These calculated values have been blurred a little, so none is exact

approximate DFT-HSE06 gives a complex of a La dopant on an Al site and the H interstitial (La_Al–H_i) in corundum (Al2O3) a binding energy for La_Al[0] + H_i[−] → (La_Al–H_i)[−] (positive if bound) of 0.11 eV.